{"compound": "Ga0.61Te0.21Ge0.13Sb0.05 glass", "method": "ML-r2SCAN+rVV10", "remark": "a learned potential made the glass", "Young's modulus E [GPa]": 59}
{"compound": "B0.4N0.36Ni0.2Al0.04 glass", "method": "ML-r2SCAN", "remark": "a learned potential made the glass; the modulus is about 15% above a fully relaxed glass's", "Young's modulus E [GPa]": 143}
{"compound": "Si0.53B0.42La0.05O1.77 glass", "method": "ML-r2SCAN+rVV10", "remark": "a learned potential made the glass", "Young's modulus E [GPa]": 44.3}
{"compound": "Si0.82N0.13Sc0.05 glass (density 2.364 g/cm³)", "method": "ML-r2SCAN+rVV10", "remark": "a learned potential made the glass", "Young's modulus E [GPa]": 122}
{"compound": "glassy Si–C–H (49 at.% Si, 38 at.% C and 13 at.% H, mass density 2.689 g cm⁻³)", "method": "ML-r2SCAN+rVV10", "remark": "a learned potential made the glass", "Young's modulus E [GPa]": 236}
{"compound": "La0.61Ta0.39O1.89 glass", "method": "ML-r2SCAN+rVV10", "remark": "a learned potential made the glass", "Young's modulus E [GPa]": 85}
{"compound": "As0.69Te0.22Ge0.09 glass", "method": "ML-r2SCAN+rVV10", "remark": "a learned potential made the glass", "Young's modulus E [GPa]": 26.1}
{"compound": "Ge0.36Sn0.34In0.16Mg0.14O1.78 glass", "method": "ML-r2SCAN+rVV10", "remark": "a learned potential made the glass", "Young's modulus E [GPa]": 103}